Surrogate-model predictions

- delafossite-structured PdCoO$_{2}$(01−12) with a Be(0001) overlayer: surrogate r2SCAN+rVV10 (remark: this method has passed no lab check, and failed one on pairs that react) ideal work of separation (W$_{sep}$) 2.85 J m⁻²